## Ba2BiF2 (space group I4/mmm), (103) surface
ML-r2SCAN+rVV10 results
work function φ: 2.7 eV